Estimates, from a fitted model

The tabulated ML-estimated elastic constant C44 of Nb0.8Mo0.2 (#229) is 39.1 GPa.